Machine-learning estimates, not calculations

ML-estimated r²SCAN+rVV10 run on I4/m Zr5Te4(100) on R-3m KErS2(0001) (remark: this method failed a lab check: work of separation) finished: W_sep = 0.2 J m⁻²
ML-estimated r²SCAN+rVV10 run on Cu(111)/orthorhombic perovskite-structured SrHfO3(001) (remark: this method failed a lab check: a work of adhesion's change between two substrates) finished: W_sep = 1.2 J m⁻²
ML-estimated r²SCAN+rVV10 run on P4_2/mnm ZnSb2O6(100) on top of Fm-3m PbTe(110) finished: W_sep = 0.9 J m⁻²
ML-estimated r²SCAN+rVV10 run on Cmcm Y3Ge4(001) on Immm Rb2PtS2(011) (remark: this method failed a lab check: work of separation) finished: W_sep = 0.6 J m⁻²
ML-estimated r²SCAN+rVV10 run on AgMg(110)/rock salt-structured ZrC(001) (remark: this method has passed no lab check, and failed one on pairs that react) finished: W_sep = 1.6 J m⁻²
ML-estimated r²SCAN+rVV10 run on Cmc2_1 Mg2PN3(100) on top of P6_3/mmc LiO(0001) finished: W_sep = 1.2 J m⁻²
ML-estimated r²SCAN+rVV10 run on P-42_1c Pd4Se(100) on top of Fm-3m CaF2(110) (remark: this method failed a lab check: work of separation) finished: W_sep = 0.7 J m⁻²
ML-estimated r²SCAN+rVV10 run on P-3m1 Zr5Te6(10-11) on top of Im-3m Cr(110) finished: W_sep = 1.7 J m⁻²
ML-estimated r²SCAN+rVV10 run on Pm-3m BaNbO3(110) on top of P4/mcc NbTe4(100) finished: W_sep = 1 J m⁻²
ML-estimated r²SCAN+rVV10 run on Immm V3B4(001) on top of Fm-3m ScSb(100) finished: W_sep = 3.6 J m⁻²
ML-estimated r²SCAN+rVV10 run on Fm-3m Rh(111) on top of R-3 CaSnO3(0001) (remark: this method failed a lab check: work of separation) finished: W_sep = 0.9 J m⁻²
ML-estimated r²SCAN+rVV10 run on Pm-3m TbHg(111) on R-3 MnTiO3(0001) (remark: this method failed a lab check: work of separation) finished: W_sep = 2.7 J m⁻²
ML-estimated r²SCAN+rVV10 run on Fm-3m CoSi2(111) on P63/mmc SrCuAs(10-12) (remark: this method failed a lab check: work of separation) finished: W_sep = 1.6 J m⁻²
ML-estimated r²SCAN+rVV10 run on Au(111)/wolframite-structured ZnWO4(010) (remark: this method failed a lab check: a work of adhesion's change between two substrates) finished: W_sep = 0.5 J m⁻²
ML-estimated r²SCAN+rVV10 run on Fm-3m Cu(110) on top of R-3m LaCuO2(01-12) (remark: this method failed a lab check: work of separation) finished: W_sep = 1.3 J m⁻²
ML-estimated r²SCAN+rVV10 run on Fm-3m Li2S(111) on top of R-3 MgPSe3(0001) finished: W_sep = 0.2 J m⁻²
ML-estimated r²SCAN+rVV10 run on Cmcm ZrGe2(001) on top of I4_1/amd WB(001) finished: W_sep = 2.8 J m⁻²
ML-estimated r²SCAN+rVV10 run on R-3m NaHF2(01-12) on P42/mnm SnO2(110) finished: W_sep = 1 J m⁻²
ML-estimated r²SCAN+rVV10 run on Cmcm Pd3Te2(021) on top of P4_2/mnm MoO2(101) finished: W_sep = 1.5 J m⁻²
ML-estimated r²SCAN+rVV10 run on Au(001)/cubic perovskite-structured SrVO3(110) (remark: this method has passed no lab check, and failed one on pairs that react) finished: W_sep = 0.9 J m⁻²
ML-estimated r²SCAN+rVV10 run on Fd-3m Si(110) on top of Fm-3m RbI(110) finished: W_sep = 0.4 J m⁻²
ML-estimated r²SCAN+rVV10 run on Pnnm FeP2(010) on P3221 SiO2(10-11) finished: W_sep = 1.7 J m⁻²
ML-estimated r²SCAN+rVV10 run on I4/mcm Ba3SiO5(112) on top of C222_1 BaNb2O6(010) finished: W_sep = 0.7 J m⁻²
ML-estimated r²SCAN+rVV10 run on Cd(0001) on LiYF4(101) (scheelite structure) (remark: this method failed a lab check: a work of adhesion's change between two substrates) finished: W_sep = 0.3 J m⁻²
ML-estimated r²SCAN+rVV10 run on Fd-3m LuRh2(110) on top of Fm-3m Al(111) finished: W_sep = 3.9 J m⁻²
ML-estimated r²SCAN+rVV10 run on F-43m CdSe(110) on top of R3c BiAlO3(11-20) finished: W_sep = 0.8 J m⁻²
ML-estimated r²SCAN+rVV10 run on I4/mmm Pt2Si(101) on top of Pm-3n V3Sb(100) finished: W_sep = 3.4 J m⁻²
ML-estimated r²SCAN+rVV10 run on P6_222 NbGe2(0001) on top of Pnma MgB4(100) (remark: this method failed a lab check: work of separation) finished: W_sep = 1.9 J m⁻²
ML-estimated r²SCAN+rVV10 run on R-3m Bi2Te2S(0001) on top of Cmcm TlI(001) finished: W_sep = 0.3 J m⁻²
ML-estimated r²SCAN+rVV10 run on Pm-3m HoHg(110) on top of R-3c NaNO3(11-20) (remark: this method failed a lab check: work of separation) finished: W_sep = 1.8 J m⁻²
ML-estimated r²SCAN+rVV10 run on Pd(111)/M′-fergusonite-structured YTaO4(−111) (remark: this method failed a lab check: a work of adhesion's change between two substrates) finished: W_sep = 1.1 J m⁻²
ML-estimated r²SCAN+rVV10 run on P-62m TaN(10-10) on Pmmn Cu3Ge(100) finished: W_sep = 2.9 J m⁻²